Machine-learning estimates, not calculations

BAs [F-43m], gold migration by the interstitial mechanism, zinc-blende, charge +1 by estimated HSE06 => rate-limiting migration barrier 1.18 eV
monoclinic HfO2 [P21/c], nearest-neighbor pair of a Ni_i interstitial and scandium on the hafnium site by ML-predicted HSE06 => binding energy evaluated at mid-gap 0.57 eV
litharge-type SnO, Li on Sn's site next to interstitial N by ML-estimated HSE06 (remark: shallow levels aren't counted) => transition level above valence band (+1/0) 0.02 eV
HfZrO4 [Pc], C_Hf substitutional defect next to a single Li atom replacing Hf, an ordered alloy by estimated HSE06 (remark: shallow levels aren't counted) => position of the +1/0 level above the VBM 0.96 eV
tetragonal GeO2, nearest-neighbor pair of a N atom at an interstitial site and a Br atom occupying an O site by ML-HSE06 => binding energy (attraction positive) for Br_O(+1) + N_i(-1) → Br_O–N_i(0) 0.53 eV
silicon, first-neighbour pair formed by a single C interstitial and a single Na interstitial by ML-predicted HSE06 (remark: shallow levels aren't counted) => +1/0 level, VBM-referenced 0.59 eV
α-Al2O3 [R-3c], nearest-neighbour pair of one Be atom in an interstitial position and Zr on the Al sublattice by surrogate HSE06 (remark: shallow levels aren't counted) => transition level for +1/0 relative to the VBM 6.22 eV
α-quartz SiO2, complex of N in place of one O atom and a Na_Si substitution by ML-predicted HSE06 => binding energy at E_F = the conduction band's bottom -2.38 eV
SiGe, ordered as zinc blende (the real alloy is random), Ga_Ge substitutional defect directly beside one Ag atom in place of a host Ge atom by ML-HSE06 (remark: shallow levels aren't counted) => ε(0/-1) referenced to the valence band edge 0.24 eV
germanium, extra Li atom between lattice sites adjacent to As at a site normally held by Ge by ML-HSE06 => binding energy, neutral complex from neutral partners 0.05 eV
sinoite (Si2N2O), one Se atom in place of a host N atom with a single Si vacancy as its nearest neighbour by ML-predicted HSE06 => neutral complex dissociation energy 7.13 eV
wurtzite AlN [P63mc], In substituting for Al paired with O replacing a N atom by surrogate HSE06 => binding energy (positive if they attract) (In_Al(0) + O_N(+1) → In_Al–O_N(+1)) 0.15 eV
fluorite CeO2, complex of a Cd_Ce substitution and a K_i interstitial by ML-HSE06 => pair binding energy at total charge 0 0.8 eV
β-Si3N4 [P63/m], Zr on Si's site next to interstitial Li by surrogate HSE06 => fixed-charge binding energy for Zr_Si(-1) + Li_i(-1) → Zr_Si–Li_i(-2) 0.79 eV
CaF2 (calcium fluoride) [#225], diffusion of interstitial vanadium, fluorite-type, doubly positive by surrogate HSE06 => migration barrier 2.22 eV
4H-SiC [P63mc], vacancy of Si next to interstitial vanadium (V, which isn't a vacancy) by ML-estimated HSE06 (remark: shallow levels aren't counted) => (0/-) acceptor level above the valence band 1.87 eV
bulk 2H-WSe2, nearest-neighbour configuration of Ta substituting for W and one Cu atom in an interstitial position by ML-estimated HSE06 => binding energy (positive if they attract) (between neutral defects) 1.8 eV
wurtzite GaN, extra Cr atom between lattice sites immediately neighbouring Si occupying one N site by ML-HSE06 => pair binding energy at total charge +1 2.01 eV
bromellite (BeO), C occupying one O site with a single K interstitial as its nearest neighbour by ML-estimated HSE06 => association energy for C_O(-2) + K_i(+1) → C_O–K_i(-1) 2.3 eV
rhombohedral perovskite LaAlO3, Ta on La's site next to Zn on Al's site by ML-HSE06 => equilibrium binding energy at the valence band's top 0.08 eV
AlAs, Ga(i) in the +1 charge state, zinc-blende by ML-predicted HSE06 => long-range migration barrier 1.23 eV
hexagonal La2O3 [P-3m1], nearest-neighbor pair of an extra, interstitial O atom and substitutional Mn on the La sublattice by estimated HSE06 (remark: shallow levels aren't counted) => 0/-2 ionization level above the VBM 2.09 eV
zircon (ZrSiO4), Cl_O-Mg_Si pair by estimated HSE06 => complex binding energy, Cl_O(+1) + Mg_Si(-2) → Cl_O–Mg_Si(-1) 1.59 eV
rhombohedral LiTaO3, Be_i(+2) by ML-estimated r2SCAN => hopping barrier for long-range diffusion 1.22 eV
zinc-blende GaSb [F-43m], hafnium substituting for gallium next to an indium atom occupying a gallium site by surrogate HSE06 => binding energy of the +1 complex 0.01 eV
hafnon (HfSiO4), B replacing a Hf atom next to an extra, interstitial H atom by estimated HSE06 (remark: shallow levels aren't counted) => transition level below conduction band (-2/-4) 0.43 eV
bixbyite In2O3, Sc on In's site next to interstitial Cu by ML-estimated HSE06 (remark: shallow levels aren't counted) => energy of the +3/+2 transition above the valence band top 0.23 eV
zinc-blende InP, first-neighbour pair formed by Na at an interstitial site and Si on the In sublattice by surrogate HSE06 => binding energy associated with Si_In(+1) + Na_i(+1) → Si_In–Na_i(+2) -0.4 eV
rutile SnO2, nearest-neighbor pair of a Sb_Sn substitution and Na in place of one Sn atom by ML-estimated HSE06 => binding energy (positive if they attract) (Na_Sn(-3) + Sb_Sn(+1) → Na_Sn–Sb_Sn(-2)) 1.38 eV
cubic Sc2O3 [Ia-3], V_Sc-Fe_i pair by ML-estimated HSE06 => binding energy (positive if they attract) (Fermi level at mid-gap) 3.19 eV
tungstenite (WS2) [P63/mmc], W vacancy next to interstitial Na by estimated HSE06 => binding energy of the 0 complex 0.85 eV
β-Ga2O3, Si replacing a Ga atom beside Mo on the Ga site by ML-predicted HSE06 (remark: shallow levels aren't counted) => energy of the +3/+2 transition above the valence band top 1.78 eV